Surrogate-model predictions

compound & symmetry & system & method & remark & result \\
\hline
crystalline InGaZnO4, with Ga and Zn ordered in rows & - & complex of beryllium substituting for indium and lithium replacing an indium atom & surrogate HSE06 & shallow levels aren't counted & (+1/0) level measured from the valence band maximum 0.51 eV \\
wurtzite AlN & P63mc & complex of Ag substituting for Al and As on the N site & estimated HSE06 & shallow levels aren't counted & transition level above valence band (+1/0) 1.62 eV \\
α-GaN & - & nearest-neighbor pair of a Nb_Ga substitution and a Ca_Ga substitution & ML-predicted HSE06 & shallow levels aren't counted & +1/0 level, VBM-referenced 2.61 eV \\
hexagonal La2O3 & - & 1NN complex of Te at a site normally held by O with a single N atom replacing O & ML-predicted HSE06 & shallow levels aren't counted & +5/+3 thermodynamic level (from VBM) 1.53 eV \\